Predictions of a model fitted to DFT for known or invented materials.

Crystal & Symmetry & Theory & Predicted band gap [eV] \\
\hline
Ba₂La₂Zn₈In₃Sn₂Ge₃ & Cmmm & ML-r2SCAN meta-GGA & 0.00 \\
LaCoP2C6N4 & P-1 & ML-r2SCAN meta-GGA & 2.67 \\
Sc₁₂Pt₆P & Pm3̄m & ML-r2SCAN meta-GGA & 0.00 \\
AgMg2ScS4 & I4/mmm & ML-r2SCAN+rVV10 & 0.56 \\